A fitted model's guesses for materials that may not exist (not calculations)

formula & symmetry & case & method & result \\
\hline
Mg2MnWN4 & P3m1 & (01-13) surface & an ML model of the study of adsorption in HSE06+D4 (starting from r2SCAN's structures) & adsorption energy E$_{ads}$ of H$_2$O calculated using HSE06 with the D4 dispersion correction -1.14 eV \\
hexagonal Sc₃NaS₄ & P6₃/mmc, no. 194 & (101̄2) surface plane & an ML model of the study of adsorption in HSE06+D4 (starting from r2SCAN's structures) & adsorption energy E$_{ads}$ of H$_2$O calculated using HSE06 with the D4 dispersion correction -1.24 eV \\
V$_5$Mo$_3$O$_{20}$ & P1 & - & ML-r2SCAN+U & effective mass of holes 8.5 m_e \\
wolframite-type gallium niobate & - & (11-1) facet & ML-r²SCAN & ionization potential 7.63 eV \\
PbGa$_2$ReCl$_8$ & P2$_1$ & - & ML-HSE & predicted band gap 2.88 eV \\
BiInS$_2$ & P3m1 & - & ML-r2SCAN+rVV10 & predicted band gap 0.47 eV \\
SrIrPd & Imma & - & ML-r²SCAN & bulk elastic modulus 124 GPa \\
STi4N3 & P63/mmc & - & ML-r²SCAN & formation energy -1.83 eV per atom \\